Machine-learning estimates, not calculations

| formula | system | method | result |
|---|---|---|---|
| wurtzite GaN | oxygen substituting for nitrogen paired with a Se_N substitution | ML-HSE06 | Fermi-level-dependent binding energy at mid-gap -0.39 eV |
| m-HfO2 | interstitial N directly beside Y on the Hf sublattice | surrogate HSE06 | binding energy for E_F pinned at mid-gap -0.03 eV |